# Approximate values from a learned model for materials that may not exist

[ML-DFT-r2SCAN] Zr-Pd-Au compound ZrPd₃Au₂ (Cmmm): E_coh with spin-orbit coupling = 4.79 eV per atom
[ML-r2SCAN+rVV10] Na₂NbI₂Br₄ (C2/m): E_coh with spin-orbit coupling = 3.05 eV per atom
[ML-r2SCAN+rVV10] La₄SbPTe₂ (P2/m): E_coh with spin-orbit coupling = 5.23 eV per atom
[ML-DFT-r2SCAN] ordered Hf₀.₅Zr₀.₅MgSi₂ (P4mm): E_coh with spin-orbit coupling = 4.61 eV per atom
[ML-DFT-r2SCAN] CrSi₅Sn₆ (Immm): E_coh with spin-orbit coupling = 3.54 eV per atom
[ML-DFT-r2SCAN] NaLu(CN₂)₂ (I422): E_coh with spin-orbit coupling = 5.71 eV per atom
[ML-DFT-r2SCAN] Ca-Ir-Ga compound CaIrGa₄ (Cmcm): E_coh with spin-orbit coupling = 3.76 eV per atom
[ML-DFT-r2SCAN] Sc2Ir5Ge (Pbam): E_coh with spin-orbit coupling = 6.26 eV per atom
[ML-r2SCAN+rVV10] copper mercury indium telluride (CuHg₂InTe₄) (Pmn2₁): E_coh with spin-orbit coupling = 2.37 eV per atom
[ML-r2SCAN+rVV10] indium tin oxide (In₃SnO₆) (Ia3̄): E_coh with spin-orbit coupling = 4.55 eV per atom
[ML-r2SCAN+rVV10] GeS₂ (I4/mcm): E_coh with spin-orbit coupling = 3.63 eV per atom
[ML-DFT-r2SCAN] Sc2Al3Se2O2 (R-3): E_coh with spin-orbit coupling = 5.02 eV per atom